# Values estimated by a neural network for known or invented materials (not simulated directly)

With ML-DFT-HSE06, we obtain for amorphous tantalum silicon oxynitride (Si/(Ta+Si) = 0.45, N/(N+O) = 0.39) (remark: a learned potential made the glass) a predicted Eg including tail states of 3.16 eV.
With ML-r2SCAN+D3, we obtain for a-S0.65As0.23Ge0.12 (remark: a learned potential made the glass) a predicted band gap excluding tail states of 2.32 eV.